crystal	method	remark	E_c − E_F at the interface [eV]
NbS2/single-layer WSi2N4 contact	ML-r²SCAN+rVV10 with HSE06 band edges	this method failed a lab check	2.39
Fe(110)/single-layer GaSe contact	ML-r²SCAN+rVV10 with HSE06 band edges	this method failed a lab check	0.85
Cu3Au(111)/single-layer MoSe2 contact	ML-r²SCAN+rVV10 with HSE06 band edges	this method failed a lab check	0.63
Sb(0001)/single-layer ZrNCl contact	ML-r²SCAN+rVV10 with HSE06 band edges	this method failed a lab check	0.22
IrTe2/single-layer Bi2Se3 contact	ML-r²SCAN+rVV10 with HSE06 band edges	this method failed a lab check	-0.40
RuAl(110)/single-layer ZrS2 contact	ML-r²SCAN+rVV10 with HSE06 band edges	this method failed a lab check	0.57
ZrC(100)/single-layer MoSi2N4 contact	ML-r²SCAN+rVV10 with HSE06 band edges	this method failed a lab check	0.18
Ir(110)/single-layer BiOCl contact	ML-r²SCAN+rVV10 with HSE06 band edges	this method failed a lab check	-0.23
Ag(111)/single-layer GaSe contact	ML-r²SCAN+rVV10 with HSE06 band edges	this method failed a lab check	0.59
Sb(01-12)/single-layer MoTe2 contact	ML-r²SCAN+rVV10 with HSE06 band edges	this method failed a lab check	0.53
monolayer α-In2Se3 (tetrahedral In down) on Td-MoTe2	ML-r²SCAN+rVV10 with HSE06 band edges	this method failed a lab check	0.81
monolayer GaTe on AuIn2(111)	ML-r²SCAN+rVV10 with HSE06 band edges	this method failed a lab check	0.59
PdBi2/single-layer GeS contact	ML-r²SCAN+rVV10 with HSE06 band edges	this method failed a lab check	0.83
W(111)/single-layer SnS contact	ML-r²SCAN+rVV10 with HSE06 band edges	this method failed a lab check	0.83
Sn(101)/single-layer MoSSe (S side down) contact	ML-r²SCAN+rVV10 with HSE06 band edges	this method failed a lab check	0.38
monolayer BiOBr on TiC(100)	ML-r²SCAN+rVV10 with HSE06 band edges	this method failed a lab check	-0.20
PtTe2/single-layer GaSe contact	ML-r²SCAN+rVV10 with HSE06 band edges	this method failed a lab check	0.98
Ti2CCl2/single-layer h-BN contact	ML-r²SCAN+rVV10 with HSE06 band edges	this method failed a lab check	3.68
Mo(110)/single-layer PdS2 contact	ML-r²SCAN+rVV10 with HSE06 band edges	this method failed a lab check	1.07
HfSiS/single-layer HfSe2 contact	ML-r²SCAN+rVV10 with HSE06 band edges	this method failed a lab check	0.25
Ir(110)/single-layer PdS2 contact	ML-r²SCAN+rVV10 with HSE06 band edges	this method failed a lab check	0.84
Sb(0001)/single-layer MoTe2 contact	ML-r²SCAN+rVV10 with HSE06 band edges	this method failed a lab check	0.35
Pb(100)/single-layer MoSSe (S side down) contact	ML-r²SCAN+rVV10 with HSE06 band edges	this method failed a lab check	0.27
Ag(110)/single-layer α-In2Se3 (tetrahedral In down) contact	ML-r²SCAN+rVV10 with HSE06 band edges	this method failed a lab check	0.11